To the reader: each result here is what a machine-learned model estimates the named functional would give, not a calculation or measurement. Some random noise has been added.

Within the estimated r²SCAN approximation, the relaxed adhesion energy (work per area to split the interface, minimized over which surface keeps the impurity) for PdCoO2 (01-12) covered first with 7.3 atoms/nm² of boron and then with Ru (0001) (remark: not checked against measurements) takes the value 2.2 J/m^2.
With exchange and correlation described by estimated r²SCAN, the segregation energy (final minus initial energy as the dopant leaves the semiconductor interior for the best interface site) for V3Ge (relaxed from COD 1538974) on Si (110) with a substitutional beryllium atom at the interface (remark: an idealized interface) is about -1.5 eV.
The predicted impurity-modified work of separation for Zr-ended CaZrO3 (010) covered first with a sheet density of 6.2e14 boron atoms per cm² and then with Nb (110) (remark: not checked against measurements), using estimated r²SCAN, is 1.51 J/m^2.
Applied to an extra carbon atom between lattice sites at the plane of contact between NbSi2 (CrSi2 type) and SiGe (110) (remark: an idealized interface), estimated r²SCAN gives the segregation energy (best interface site versus semiconductor bulk, negative values favour pile-up) as -1.45 eV.
In this work, the work of separation (relaxed separated slabs minus the joined interface, per unit area, with the impurity on its preferred side) for Tl (0001) bonded to KBr (001) with sulfur at a dose of 3.1e14 cm^-2 in between (remark: this method failed a lab check: a work of adhesion's change between two substrates) at the estimated r²SCAN+rVV10 level is 0.28 J/m^2.
We report the estimated HSE06 binding energy of the complex for neutral pair from neutral constituents (> 0 is attractive) for a Nᵢ-Ca_Si pair in zinc-blende SiGe (ordered alloy structure) as 1.6 eV.
Q: What is the estimated r²SCAN best-site segregation energy for substitutional beryllium on the Si site at the HfC/SiGe (001) interface (remark: an idealized interface)? A: about -1.6 eV.
With estimated HSE06, the E_bind (energy released on pairing) for neutral pair from neutral constituents for a pair made of substitutional Mg on the Hf site and substitutional P on the Hf site in hafnon (HfSiO₄) is 6.1 eV.
The interfacial work of separation for Ru (0001) on BaSO4 (100) with magnesium at 0.83 monolayer coverage where the two meet (remark: this method failed a lab check: a work of adhesion's change between two substrates), according to estimated r²SCAN+rVV10, is 0.92 J/m^2.
Estimated binding energy (positive if they attract) (between neutral defects) for P on N's site next to Sc on B's site in h-BN (P63/mmc) (estimated HSE06): about 1.2 eV.
Estimated r²SCAN puts the work of separation for Pb (111) on YF3 (111) with carbon at a dose of 8.4e14 cm^-2 where the two meet (remark: not checked against measurements) at 0.0 J/m^2.
As for the vacancy-centred As4V cluster in elemental silicon-I with tungsten at an interstitial site attached (remark: all defects neutral), the stepwise interstitial binding energy with estimated HSE06 comes out at 0.86 eV.
Method: estimated r²SCAN; property: relaxed separation work (lower of the values for leaving the impurity on the film or on the substrate); structure: Au (111) deposited over boron at 0.85 monolayer coverage on AlF3 (11-20) (remark: not checked against measurements); value: 0.2 J/m^2.
The binding energy (positive if they attract) (between neutral defects) that estimated HSE06 assigns to the complex formed by Cu in an interstitial position and C at the O position in rutile tin dioxide (#136) is 2.7 eV.
